Machine-learning estimates, not calculations

cubic SrTl (100) with a cubic LuS (100) overlayer
functional: ML-estimated r2SCAN+rVV10
work of separation: 1.12 J/m²

perovskite YScO3 (100) with a cubic KHgF3 (110) overlayer
functional: ML-estimated r2SCAN+rVV10
work of separation: 1.94 J/m²

tetragonal Sr2Nb5O9 (001) with a CsCl-type NdCd (100) overlayer
functional: ML-estimated r2SCAN+rVV10
work of separation: 1.88 J/m²

cubic CdTe (110) with an orthorhombic Pd3S (110) overlayer
functional: ML-estimated r2SCAN+rVV10
remark: this method failed a lab check: work of separation
work of separation: 1.66 J/m²